crystal & method & free energy of segregation to grain boundaries [eV] \\
\hline
bromine in copper at 800 K & ML-DFT-r2SCAN & -1.1 \\
lanthanum in iridium at 400 K & ML-DFT-r2SCAN & -2.2 \\
iodine in molybdenum at 450 K & ML-DFT-r2SCAN & -1.8 \\
technetium in gold at 550 K & ML-DFT-r2SCAN & -0.1 \\
Pd-doped hcp-Co at 750 K & ML-DFT-r2SCAN & -0.3 \\
ruthenium in aluminum at 850 K & ML-DFT-r2SCAN & -0.5 \\
gold in copper at 550 K & ML-DFT-r2SCAN & -0.3 \\
germanium in copper at 500 K & ML-DFT-r2SCAN & -0.4 \\